Values estimated by a neural network for known or invented materials.

NaGeBiTe$_{3}$ [P3m1, no. 156] by ML-DD-r²SCANH with spin-orbit coupling => predicted band gap 0.96 eV
AlInN$_{2}$(100) [Pmc2$_{1}$] [wurtzite (11-20)] with a ZrSe$_{2}$(0001) [P$\bar{3}$m1] overlayer by ML-r²SCAN+rVV10 (remark: this method failed a lab check) => work of separation 0.48 J/m²
C$_{14}$H$_{9}$BrN$_{4}$O(4 0 $\bar{1}$) surface [C2/m, no. 12] by ML-r²SCAN+rVV10 => ionization energy 5.59 eV
Sr$_{3}$B$_{2}$S$_{6}$ [C2/c, no. 15], $\mathrm{Si_{B}}$ by ML-DD-RSH-CAM (remark: further charges may be stable) => transition level above valence band (0/-1) 2.76 eV
barium copper chromium sulfide BaCuCrS$_{3}$ [P2$_{1}$/m, no. 11] by ML-r2SCAN => static dielectric constant 14.7
beryllium tin nitride BeSnN$_{2}$ [Immm, no. 71] by ML-r²SCAN+rVV10 => hole mass 0.77 m_e
ZnGa3Se [C2/m] by ML-r2SCAN => plasma frequency 3.64 eV
InGaAs$_{2}$(001) with a TiSi overlayer by ML-r2SCAN => interface energy 0.73 J/m²
CoAl(110) on TiSi-ended Ti5Si3(10−11) (Mn5Si3 structure) by ML-r²SCAN+rVV10 (remark: this method failed a lab check) => work of separation 3.41 J/m²
intermetallic SrTi$_{2}$In$_{2}$ [Pnma, no. 62] by ML-r2SCAN => predicted band gap 0.00 eV
intermetallic Zn$_{4}$In$_{2}$Ga$_{17}$Cu$_{2}$ [P4mm, no. 99] by ML-r2SCAN => predicted band gap 0.00 eV
HfO$_{2}$(210) (polar orthorhombic hafnia structure) with a CuAu(101) overlayer by ML-r²SCAN+rVV10 (remark: this method failed a lab check) => work of separation 1.07 J/m²